Surrogate-model predictions

* CaTi2O4(010)/CuAu(110): ML-predicted r2SCAN+rVV10 separation work 2.06 J/m2
* Fe(110)/Ru5Si3(110): ML-predicted r2SCAN+rVV10 separation work 4.89 J/m2
* MgS(100)/SrCaGe(100): ML-predicted r2SCAN+rVV10 separation work 0.5 J/m2
* V(110)/ZrNi3(10-10): ML-predicted r2SCAN+rVV10 separation work 5.04 J/m2
* Nb2GaC(0001)/MoP(10-11): ML-predicted r2SCAN+rVV10 separation work 4.53 J/m2
* Pt(100)/TaNi2(001): ML-predicted r2SCAN+rVV10 separation work 5.1 J/m2
* Pt(100)/AgAlS2(110): ML-predicted r2SCAN+rVV10 (remark: this method failed a lab check: work of separation) separation work 2.1 J/m2
* LuRh2(110)/YAlO3(100): ML-predicted r2SCAN+rVV10 (remark: this method failed a lab check: work of separation) separation work 2.18 J/m2
* Cr(110)/CaBr2(010): ML-predicted r2SCAN+rVV10 (remark: this method failed a lab check: work of separation) separation work 0.74 J/m2
* Pm-3n Nb3Sn(110) on Fm-3m Ca(100): ML-predicted r2SCAN+rVV10 separation work 1.99 J/m2
* HfRu(100)/FeNi(001): ML-predicted r2SCAN+rVV10 separation work 4.17 J/m2
* MgSc2S4(110)/La2TiO5(001): ML-predicted r2SCAN+rVV10 separation work 1.21 J/m2
* Ag2GeO3(001)/SnO2(110): ML-predicted r2SCAN+rVV10 separation work 1.78 J/m2
* Cu3Au(111)/TiS2(0001): ML-predicted r2SCAN+rVV10 (remark: this method failed a lab check: work of separation) separation work 1.2 J/m2
* Ni3C(01-12)/hexagonal Co(10-10): ML-predicted r2SCAN+rVV10 separation work 3.67 J/m2
* Na(100)/Fe3Al(110): ML-predicted r2SCAN+rVV10 separation work 1.06 J/m2
* TlAgTe(001)/HfSiO4(110): ML-predicted r2SCAN+rVV10 separation work 0.37 J/m2
* rock salt-structured NaCl(110) with a Cu(001) overlayer: ML-predicted r2SCAN+rVV10 (remark: this method failed a lab check: a work of adhesion's change between two substrates) ideal work of separation (W_sep) 0.59 J/m2
* CrO2(100)/LaCd(100): ML-predicted r2SCAN+rVV10 separation work 3.99 J/m2
* Fm-3m Ni(100) on I41md TaAs(101): ML-predicted r2SCAN+rVV10 separation work 3.78 J/m2
* Pd3S(001)/TiN(100): ML-predicted r2SCAN+rVV10 separation work 1.82 J/m2
* RbDyO2(10-11)/MnO2(101): ML-predicted r2SCAN+rVV10 separation work 1.36 J/m2
* TlF3(010)/SrNiF6(11-20): ML-predicted r2SCAN+rVV10 separation work 0.19 J/m2
* PbTi3O7(001)/K2Se3(110): ML-predicted r2SCAN+rVV10 separation work 0.66 J/m2
* NbGa3(101)/InN(0001)A: ML-predicted r2SCAN+rVV10 (remark: this method failed a lab check: work of separation) separation work 2.67 J/m2
* NiAl(110)/MoP(0001): ML-predicted r2SCAN+rVV10 separation work 4.34 J/m2
* Ni(111)/Mo2N(100): ML-predicted r2SCAN+rVV10 separation work 3.79 J/m2
* MnP-structured NiSi(011) with a Cr(110) overlayer: ML-predicted r2SCAN+rVV10 (remark: this method has passed no lab check, and failed one on pairs that react) ideal work of separation (W_sep) 3.79 J/m2
* Fm-3m NiO(100) on Fm-3m KF(100): ML-predicted r2SCAN+rVV10 separation work 0.44 J/m2
* P42/mnm RuO2(100) on R-3m KYS2(10-14): ML-predicted r2SCAN+rVV10 (remark: this method failed a lab check: work of separation) separation work 1.18 J/m2
* I-43m Pd16S7(110) on Pm-3m NdZn(110): ML-predicted r2SCAN+rVV10 separation work 3.15 J/m2
* P63/mmc Ti(10-11) on Pm-3m MgAu(110): ML-predicted r2SCAN+rVV10 separation work 2.92 J/m2